Rough figures, taken from calculations and perturbed at random

| compound | space group | system | method | remark | result |
|---|---|---|---|---|---|
| 4H-SiC | - | 1NN complex of F substituting for C with substitutional Be on the Si site | approximate HSE06 | - | binding energy of the pair in charge state +1 4.64 eV |
| bulk 2H-MoS2 | - | complex of a Cl atom occupying a S site and P in place of one S atom | approximate HSE06 | - | 0/-1 charge-state transition energy above the VBM 1.47 eV |
| bixbyite In2O3 | - | Zr replacing an In atom paired with interstitial F | approximate HSE06 | F_i can rearrange into a lower defect | binding energy in the neutral charge state 2.12 eV |
| zincite (ZnO) | - | Sn occupying one Zn site directly beside one Mg atom in place of a host Zn atom | approximate HSE06 | - | (+2/+1) level measured from the valence band maximum 2.41 eV |
| zinc-blende GaAs | - | nearest-neighbor pair of Sn substituting for Ga and an As_Ga substitution | approximate HSE06 | - | location of ε(+2/+1) above the valence band edge 1.01 eV |
| wurtzite AlN | - | C_N-V_N pair | approximate HSE06 | - | fixed-charge binding energy for C_N(-1) + v_N(0) → C_N–v_N(-1) 0.03 eV |
| monoclinic HfO2 | - | Nb_Hf substitution | approximate HSE06 | - | depth of the +1/0 level below the CBM 1.58 eV |
| diamond cubic Si | Fd-3m | Au on Si's site next to interstitial vanadium (V, which isn't a vacancy) | approximate hybrid DFT (HSE06) | - | E_bind (neutral defects, positive if bound) 1.78 eV |
| α-Al2O3 | - | Ca on the Al sublattice as a nearest neighbour of one Ge atom in place of a host Al atom | approximate HSE06 | - | binding energy (attraction positive) for Ca_Al(-1) + Ge_Al(-1) → Ca_Al–Ge_Al(-2) -0.82 eV |
| zircon-type HfSiO4 | - | Al atom occupying a Si site next to an Al atom occupying a Si site | approximate HSE06 | the host may rearrange around Al_Si–Al_Si(+1) | binding energy for Al_Si(0) + Al_Si(+1) → Al_Si–Al_Si(+1) 0.71 eV |
| periclase (MgO) | - | Ti_Mg substitutional defect in the first coordination shell of an extra H atom between lattice sites | approximate HSE06 | - | complex binding energy, Ti_Mg(0) + H_i(+1) → Ti_Mg–H_i(+1) 1.07 eV |
| β-Si3N4 | - | vacancy of Si next to interstitial O | approximate HSE06 | v_Si–O_i(0) can rearrange into a lower defect; v_Si–O_i can rearrange into a lower defect; v_Si can rearrange into a lower defect | defect-pair binding energy for v_Si(0) + O_i(0) → v_Si–O_i(0) 2.42 eV |
| wurtzite GaN | - | indium in place of one gallium atom next to a silicon atom occupying a gallium site | approximate HSE06 | - | binding energy evaluated at the valence band's top -0.01 eV |
| zinc-blende InP | F-43m | complex of Sn at an In site and a Zn atom occupying an In site | approximate HSE06 | - | equilibrium binding energy at mid-gap 0.5 eV |
| cubic Y2O3 | Ia-3 | interstitial O | approximate HSE06 | - | +2/+1 thermodynamic level (from VBM) 0.26 eV |
| bulk hexagonal BN | - | Si replacing a B atom paired with a V_N vacancy | approximate HSE06 | Si_B–v_N(0) has rearranged away from the named sites | E_B (neutral) 4.03 eV |